- film of MgF$_2$(110) on Bi(0001): ML-r2SCAN+rVV10 (remark: this method failed a lab check) work per unit area to separate the interface into two free surfaces 0.3 J m-2
- film of cubic C(110) on Ru(10$\bar{1}$0), coincidence cell 3: ML-r2SCAN+rVV10 (remark: this method failed a lab check) work per unit area to separate the interface into two free surfaces 5.3 J m-2